Predictions of a model fitted to DFT for possibly hypothetical materials.

| Compound | Space group | Method | Result |
|---|---|---|---|
| YbMnW2Sr8 | P2/c | ML-r2SCAN+U | saturation magnetic polarisation Js 0.01 T |
| BGeHSr | P3m1 | ML-r2SCAN | estimated smallest direct gap 1.5 eV |